Output of a DFT surrogate for known or invented materials (not first-principles results)

orthorhombic Y7Fe2B5Ir2 in Immm, (100) face
functional: ML-r2SCAN
surface formation energy: 1.4 J/m^2

tetragonal SrMnSb2 in P4/nmm, (102) face
functional: ML-r2SCAN
surface formation energy: 0.6 J/m^2

Mg3MoS6 in R-3, (12-32) surface
functional: ML-r2SCAN
surface formation energy: 0.4 J/m^2

orthorhombic NaScGeO4 in Pnma, (121) face
functional: ML-r2SCAN
surface formation energy: 1.2 J/m^2

monoclinic BaOCl in P2_1/m, (100) face
functional: ML-r2SCAN+rVV10
surface formation energy: 0.3 J/m^2

La5AgTe4 in I4/mmm, (001) surface
functional: ML-r2SCAN+rVV10
surface formation energy: 0.6 J/m^2

rhombohedral Na3CaRu4O14 in R-3m, (01-12) face
functional: ML-r2SCAN
surface formation energy: 0.8 J/m^2

CaPb3O4 in P-62c, (11-20) surface
functional: ML-r2SCAN+rVV10
surface formation energy: 0.5 J/m^2